According to ML-r2SCAN shifted to the HSE06 gap, GaBaPH6 (No. 6) has a zero-frequency electronic refractive index of 1.90. At the ML-r2SCAN shifted to the HSE06 gap + SOC level, Ra3Na6Sr2Si5Ag4O20 (I-42m) shows a zero-frequency electronic refractive index of 1.80. At the ML-r2SCAN+U shifted to the HSE06 gap level, Tl4Cr4SbAs7O28 (Cmm2) shows a zero-frequency electronic refractive index of 1.90. According to ML-r2SCAN+rVV10 shifted to the HSE06 gap, MgCs2Te2 (No. 36) has a zero-frequency electronic refractive index of 2.12. At the ML-r2SCAN shifted to the HSE06 gap level, MoSr2F8 (No. 12) shows a zero-frequency electronic refractive index of 1.540. According to ML-r2SCAN shifted to the HSE06 gap, VTaBa2S6 (No. 12) has a zero-frequency electronic refractive index of 3.00. According to ML-r2SCAN shifted to the HSE06 gap, MgCuBeF6 (No. 20) has a zero-frequency electronic refractive index of 1.403. At the ML-r2SCAN+U shifted to the HSE06 gap level, MnCoIn2O6 (No. 148) shows a zero-frequency electronic refractive index of 2.45. At the ML-r2SCAN shifted to the HSE06 gap level, CuZnO2 (Pnma) shows a zero-frequency electronic refractive index of 2.23. According to ML-r2SCAN+rVV10 shifted to the HSE06 gap, Na2NpI6 (R-3) has a zero-frequency electronic refractive index of 2.04. At the ML-r2SCAN shifted to the HSE06 gap level, EuHCl (No. 129) shows a zero-frequency electronic refractive index of 2.03. According to ML-r2SCAN+U shifted to the HSE06 gap, natrochalcite-type Mo2Co2NaO10H3 has a zero-frequency electronic refractive index of 1.95. According to ML-r2SCAN+U+rVV10 shifted to the HSE06 gap, FrRb2W2Br9 (P3) has a zero-frequency electronic refractive index of 1.98. At the ML-r2SCAN+rVV10 shifted to the HSE06 gap level, Rb2GeOS2 (No. 12) shows a zero-frequency electronic refractive index of 1.82. According to ML-r2SCAN+rVV10 shifted to the HSE06 gap, AuSeS4 (No. 2) has a zero-frequency electronic refractive index of 2.98. At the ML-r2SCAN shifted to the HSE06 gap level, Ra(OH)Cl (Pnma) shows a zero-frequency electronic refractive index of 1.70.